# ML estimates for real and hypothetical materials (not calculations)

SnCsH (space group #11)
functional: ML-r²SCAN+rVV10
hole mass: 0.71 m_e